Rough figures, taken from calculations and perturbed at random

A $\mathrm{Va_{Al}}$-$\mathrm{Hf_{Al}}$ pair in sapphire (Al$_{2}$O$_{3}$) was studied in approximate HSE06 (remark: v_Al can rearrange into a lower defect), where its association energy ($\mathrm{Hf_{Al}}^{0}$ + $\mathrm{Va_{Al}}^{3-}$ → ($\mathrm{Hf_{Al}}$–$\mathrm{Va_{Al}}$)$^{3-}$, positive means attraction) equals 0.9 eV.

A $\mathrm{Va_{N}}$-$\mathrm{Zn_{Al}}$ pair in wurtzite AlN was studied in approximate HSE06, where its association energy (neutral defects, positive means attraction) equals 5.17 eV.

Ga on Zn's site next to W on In's site in InGaZnO4 (space group P2/m) (an ordered alloy) was studied in approximate HSE06 (remark: Ga_Zn–W_In(+4) may not be converged; W_In(+3) may not be converged), where its association energy ($\mathrm{Ga_{Zn}}^{1+}$ + $\mathrm{W_{In}}^{3+}$ → ($\mathrm{Ga_{Zn}}$–$\mathrm{W_{In}}$)$^{4+}$, positive means attraction) equals -0.36 eV.

Within approximate HSE06, a $\mathrm{P_{Si}}$-$\mathrm{B_{Si}}$ pair in diamond cubic Si (space group No. 227) is found to have an association energy ($\mathrm{B_{Si}}^{1-}$ + $\mathrm{P_{Si}}^{1+}$ → ($\mathrm{B_{Si}}$–$\mathrm{P_{Si}}$)$^{0}$, positive means attraction) of 0.12 eV.

Ca on Hf's site next to Sc on Hf's site in monoclinic HfO2 (space group P21/c) was studied in approximate HSE06 (remark: the host may rearrange around Ca_Hf–Sc_Hf(-1); the host may rearrange around Ca_Hf(0)), where its association energy ($\mathrm{Ca_{Hf}}^{0}$ + $\mathrm{Sc_{Hf}}^{1-}$ → ($\mathrm{Ca_{Hf}}$–$\mathrm{Sc_{Hf}}$)$^{1-}$, positive means attraction) equals 0.91 eV.

A $\mathrm{Ca_{Ga}}$-$\mathrm{Ca_{Ga}}$ pair in wurtzite GaN was studied in approximate HSE06 (remark: the host may rearrange around Ca_Ga–Ca_Ga(+1)), where its association energy (p-type limit, E$_{F}$ = E$_{v}$, positive means attraction) equals 0.7 eV.

Within approximate HSE06, a $\mathrm{Zr_{Si}}$-$\mathrm{C_{O}}$ pair in alpha-quartz SiO$_{2}$ (space group No. 154) (remark: C_O–Zr_Si(+4) has rearranged away from the named sites; C_O–Zr_Si(+4) may not be converged; the host may rearrange around C_O–Zr_Si(+4); a lower state of C_O–Zr_Si(+4) may be missing) is found to have an association energy ($\mathrm{C_{O}}^{2+}$ + $\mathrm{Zr_{Si}}^{0}$ + 2 h⁺ → ($\mathrm{C_{O}}$–$\mathrm{Zr_{Si}}$)$^{4+}$, positive means attraction) of 2.63 eV.